# ML estimates for possibly hypothetical materials (not first-principles results)

* glassy Mg0.46Hf0.38Zr0.16O1.54: ML-r²SCAN+rVV10 (remark: a learned potential made the glass) E-modulus 139 GPa
* amorphous Si51B42Ti7 oxide: ML-r²SCAN+rVV10 (remark: a learned potential made the glass) E-modulus 44 GPa
* amorphous Mg65Fe27La8 oxide: ML-r²SCAN+rVV10 (remark: a learned potential made the glass) E-modulus 112 GPa
* amorphous Si83Co14La3 oxynitride with 53% N: ML-r²SCAN+rVV10 (remark: a learned potential made the glass) E-modulus 157 GPa
* a-Mg0.42Fe0.32Ti0.18Ni0.08: ML-r²SCAN (remark: a learned potential made the glass; the modulus is about 15% above a fully relaxed glass's) E-modulus 71 GPa
* amorphous Fe70Zr26Al4: ML-r²SCAN (remark: a learned potential made the glass; the modulus is about 15% above a fully relaxed glass's) E-modulus 112 GPa
* glassy Si0.97Ba0.03O1.97: ML-r²SCAN+rVV10 (remark: a learned potential made the glass) E-modulus 66 GPa
* glassy GaHfZrOxNy (Ga:Hf:Zr = 66:19:15, O:N = 47:53): ML-r²SCAN+rVV10 (remark: a learned potential made the glass) E-modulus 137 GPa
* amorphous Se79Ge21 oxide: ML-r²SCAN+rVV10 (remark: a learned potential made the glass) E-modulus 39 GPa
* glassy Sn0.67Zn0.13Al0.14Ga0.06O1.77: ML-r²SCAN+rVV10 (remark: a learned potential made the glass) E-modulus 131 GPa
* glassy Hf0.81W0.1La0.09O2.055: ML-r²SCAN+rVV10 (remark: a learned potential made the glass) E-modulus 122 GPa
* (Ta2O5)0.509(Y2O3)0.255(ZrO2)0.182(La2O3)0.055 glass: ML-r²SCAN+rVV10 (remark: a learned potential made the glass) E-modulus 103 GPa
* a-B0.65Ti0.35O1.68: ML-r²SCAN+rVV10 (remark: a learned potential made the glass) E-modulus 57 GPa
* glassy Zn0.51Si0.49O1.49: ML-r²SCAN+rVV10 (remark: a learned potential made the glass) E-modulus 73 GPa
* glassy Ta0.52Hf0.21Mg0.17Zn0.1O1.99: ML-r²SCAN+rVV10 (remark: a learned potential made the glass) E-modulus 110 GPa
* a-Y0.81Ta0.05B0.05P0.09: ML-r²SCAN (remark: a learned potential made the glass; the modulus is about 15% above a fully relaxed glass's) E-modulus 47 GPa
* glassy Ta0.67Y0.2Si0.13O2.235: ML-r²SCAN+rVV10 (remark: a learned potential made the glass) E-modulus 90 GPa
* glassy Si0.78Bi0.22O1.89: ML-r²SCAN+rVV10 (remark: a learned potential made the glass) E-modulus 56 GPa
* glassy SiMgYZrOxNy (Si:Mg:Y:Zr = 74:15:6:5, O:N = 85:15): ML-r²SCAN+rVV10 (remark: a learned potential made the glass) E-modulus 98 GPa
* amorphous Fe54P27Ni19: ML-r²SCAN (remark: a learned potential made the glass; the modulus is about 15% above a fully relaxed glass's) E-modulus 143 GPa
* glassy Hf0.4Ti0.28Y0.18Si0.14O1.91: ML-r²SCAN+rVV10 (remark: a learned potential made the glass) E-modulus 122 GPa
* a-Ti0.46Zr0.41Si0.13: ML-r²SCAN (remark: a learned potential made the glass; the modulus is about 15% above a fully relaxed glass's) E-modulus 95 GPa
* a-Y0.65La0.35: ML-r²SCAN+rVV10 (remark: a learned potential made the glass) E-modulus 34 GPa
* a-Fe0.54Co0.37P0.09: ML-r²SCAN (remark: a learned potential made the glass; the modulus is about 15% above a fully relaxed glass's) E-modulus 154 GPa